ordered Ba0.8Ca0.2F2 (space group I4/m) (calculated at 300 K) was studied in ML-DFT (r2SCAN), where its percentage share of four-phonon interactions in the scattering of heat-conducting phonons equals 7.8.